Estimated by a model fitted to DFT

Calculations on an extra O atom between lattice sites immediately neighbouring Be at a site normally held by Ga in β-Ga2O3 [C2/m] with ML-HSE06 (remark: shallow levels aren't counted) yield an energy of the 0/-1 transition above the valence band top of 2.22 eV.

With surrogate r2SCAN, we obtain for Co on N moving with a neighbouring V_N in TaN [P-6m2] (WC-type) a migration barrier of 4.76 eV.

Calculations on B substituting for Al directly beside one Ti atom in place of a host Al atom in α-Al2O3 [R-3c] with ML-HSE06 (remark: shallow levels aren't counted) yield a transition level for -2/-3 relative to the VBM of 7.66 eV.

With estimated HSE06, we obtain for Si occupying one O site and the Ti_In substitutional defect side by side in crystalline InGaZnO4, with Ga and Zn ordered in rows (remark: shallow levels aren't counted) a 0/-1 ionization level above the VBM of 2.24 eV.